Estimates from a network trained on simulations for real and hypothetical materials:

Q: What does ML-PBEsol + SOC give for Mg1 Si3 Sr1 Ta2 (space group No. 123)?
A: The room-temperature resistivity is 48 μΩ cm.

Q: What does ML-PBEsol give for Mn1 Ti1 (space group No. 123)?
A: The room-temperature resistivity is 26.3 μΩ cm.

Task: estimate the ML-r2SCAN result for Fe8 Ge1 Sc2 Si2 (space group No. 31).
Answer: room-temperature resistivity 71 μΩ cm

Q: What does ML-r2SCAN give for Sb6 Ta5 (space group No. 193)?
A: The room-temperature resistivity is 155 μΩ cm.

Task: estimate the ML-r2SCAN result for BaHf6Mg5Al15Au9 (space group P4/n).
Answer: room-temperature resistivity 30.6 μΩ cm

Task: estimate the ML-r2SCAN result for Li2 Na4 O1 (space group No. 164).
Answer: room-temperature resistivity 6.2 μΩ cm

Q: What does ML-r2SCAN give for Tl8Sn3 (space group C2/m)?
A: The room-temperature resistivity is 57 μΩ cm.

Task: estimate the ML-r2SCAN result for Zr4In10Ge7 (space group I-42d).
Answer: room-temperature resistivity 71 μΩ cm

Q: What does ML-PBEsol give for Ba2 Cu1 Ga1 (space group No. 160)?
A: The room-temperature resistivity is 68 μΩ cm.

Task: estimate the ML-PBEsol + SOC result for V3Zn6Cu2Ag (space group P42/nnm).
Answer: room-temperature resistivity 26.7 μΩ cm

Q: What does ML-r2SCAN give for Fe1 Ge3 Ni5 (space group No. 109)?
A: The room-temperature resistivity is 48 μΩ cm.

Task: estimate the ML-r2SCAN result for Ir9 Pd3 Ti4 (space group No. 187).
Answer: room-temperature resistivity 30.2 μΩ cm

Task: estimate the ML-r2SCAN result for Cu1 La3 O1 (space group No. 176).
Answer: room-temperature resistivity 160 μΩ cm

Q: What does ML-r2SCAN give for Ti2GaSi (space group Amm2)?
A: The room-temperature resistivity is 22.7 μΩ cm.

Task: estimate the ML-PBEsol + SOC result for Pt3 W1 (space group No. 194).
Answer: room-temperature resistivity 44.2 μΩ cm

Task: estimate the ML-r2SCAN result for Cd3 Ge1 Pd1 Tm1 (space group No. 3).
Answer: room-temperature resistivity 34.9 μΩ cm

Q: What does ML-r2SCAN give for In8 Pd5 Sc6 Zn1 (space group No. 146)?
A: The room-temperature resistivity is 53 μΩ cm.

Q: What does ML-PBEsol give for Co1 Fe2 N3 (space group No. 160)?
A: The room-temperature resistivity is 48 μΩ cm.

Task: estimate the ML-r2SCAN result for B18 Ba5 (space group No. 123).
Answer: room-temperature resistivity 42.4 μΩ cm

Task: estimate the ML-r2SCAN result for IrPdB (space group Pnma).
Answer: room-temperature resistivity 24.2 μΩ cm

Task: estimate the ML-r2SCAN result for Ta3Si2 (space group P4/mbm).
Answer: room-temperature resistivity 44.0 μΩ cm

Q: What does ML-r2SCAN give for Bi3 Ga3 P2 Ti1 (space group No. 162)?
A: The room-temperature resistivity is 47 μΩ cm.

Task: estimate the ML-r2SCAN result for As4 Se3 Y8 (space group No. 12).
Answer: room-temperature resistivity 43.9 μΩ cm

Q: What does ML-PBEsol give for Eu1 O2 Sn1 (space group No. 166)?
A: The room-temperature resistivity is 21.9 μΩ cm.